{"compound": "Cs2Na4CdIn2GeTe7", "space_group": "P21/c", "method": "ML-r2SCAN", "remark": "without LO-TO splitting", "highest zone-center phonon [cm⁻¹]": 221}
{"compound": "glassy Al0.63Ge0.26Ti0.11O1.685", "method": "an ML model of a learned potential", "density [g/cm³]": 3.31}
{"compound": "Fe3Ge on CdTe(001)", "method": "ML-r2SCAN", "interface energy [J/m²]": 1.98}
{"compound": "melt-quenched amorphous Si30.41Ta1.65Ti0.99O66.94", "method": "ML-r2SCAN", "remark": "a learned potential made the glass", "estimated gap with tail states [eV]": 4.41}
{"compound": "tetragonal LiTi4Ir5", "space_group": "I4/m", "system": "(3 1 0)-oriented surface", "method": "ML-r2SCAN", "work function [eV]": 4.26}
{"compound": "bilayer of CoC4N2H8O4", "method": "ML-r2SCAN+rVV10", "remark": "this method failed a lab check", "work of separation [J/m²]": 0.487}
{"compound": "monoclinic CsNa(NO3)2", "space_group": "Cm", "system": "(1 1 1)-oriented surface, from the bulk band edges", "method": "ML-r2SCAN", "ionization energy [eV]": 6.59}
{"compound": "hexagonal Zr6NiS2", "space_group": "P-62m", "method": "ML-r2SCAN", "formation energy [eV per atom]": -0.94}
{"compound": "tetragonal TaNi3", "space_group": "I4/mmm", "method": "ML-r2SCAN", "phonon-limited resistivity at 300 K [μΩ cm]": 9.4}
{"compound": "tetragonal TcNb2O6", "space_group": "P4_2/mnm", "method": "ML-r2SCAN", "formation energy [eV per atom]": -2.49}
{"compound": "orthorhombic Pt2AuAl", "space_group": "Pmmn", "method": "ML-r2SCAN", "shear modulus [GPa]": 47.9}
{"compound": "Fm-3m Pd(111) on P4/nmm SrTiN2(001)", "method": "ML-r2SCAN+rVV10 with HSE06 band edges", "remark": "this method failed a lab check", "electron barrier [eV]": 0.83}